Estimates from a network trained on simulations for real and hypothetical materials (not simulated directly):

| Compound | Functional | Interface energy [J/m²] |
|---|---|---|
| W5Si3/GaAs (001) contact | ML-r2SCAN meta-GGA | 1.60 |
| NbCr2/ZnO (10-10) contact | ML-r2SCAN meta-GGA | 0.25 |
| MgGa2/Si (111) contact, with Ga segregated at the interface | ML-r2SCAN meta-GGA | 0.52 |
| RuSb on InAlP2(001) | ML-r2SCAN meta-GGA | 0.67 |
| HfGa2/GaN (10-10) contact | ML-r2SCAN meta-GGA | 0.88 |
| Ru2Si/SiGe (001) contact | ML-r2SCAN meta-GGA | 0.21 |
| ZrZn2/ZnSe (001) contact | ML-r2SCAN meta-GGA | 0.16 |
| NbRh3/GaAs (001) contact | ML-r2SCAN meta-GGA | 0.67 |
| PdGe on ZnTe(110) | ML-r2SCAN meta-GGA | 0.90 |
| TaB/BP (110) contact | ML-r2SCAN meta-GGA | 2.50 |
| ErS on AlN(10-10) | ML-r2SCAN meta-GGA | 1.34 |
| RhPb/diamond (110) contact | ML-r2SCAN meta-GGA | 4.37 |
| Ni2Si/InGaP2 (110) contact | ML-r2SCAN meta-GGA | 1.26 |
| FeCo2Si on GaAs(001) | ML-r2SCAN meta-GGA | 2.26 |
| MoAl5/Si (111) contact, with Ir segregated at the interface | ML-r2SCAN meta-GGA | 0.38 |
| V2C/BP (001) contact | ML-r2SCAN meta-GGA | 1.80 |
| MoRh3/AlN (10-10) contact | ML-r2SCAN meta-GGA | 2.60 |
| TiIr3/ZnSe (110) contact | ML-r2SCAN meta-GGA | 1.12 |
| Sb on c-BN(001) | ML-r2SCAN meta-GGA | 4.70 |
| Ga/InAs (001) contact | ML-r2SCAN meta-GGA | 0.45 |
| AgZn/F-terminated diamond (001) contact | ML-r2SCAN meta-GGA | -3.45 |
| Mo3Si/AlP (110) contact | ML-r2SCAN meta-GGA | 1.63 |
| Hf2Ni/InAlAs2 (110) contact | ML-r2SCAN meta-GGA | 0.16 |
| Nb/SiGe (001) contact | ML-r2SCAN meta-GGA | 0.01 |
| TaNi2Ga/InP (001) contact | ML-r2SCAN meta-GGA | 0.52 |
| ErAu2 on SiGe(001) | ML-r2SCAN meta-GGA | 0.63 |
| LaIr2/AlGaSb2 (110) contact | ML-r2SCAN meta-GGA | 0.20 |
| PdSn/SiGe (110) contact | ML-r2SCAN meta-GGA | 0.73 |
| Ca5Ge3/AlGaN2 (0001) contact | ML-r2SCAN meta-GGA | 1.00 |
| Cr/ZnO (0001) contact | ML-r2SCAN meta-GGA | 0.16 |
| La3Se4/Si (111) contact | ML-r2SCAN meta-GGA | 0.78 |
| Mo2C/InGaAs2 (001) contact | ML-r2SCAN meta-GGA | 1.57 |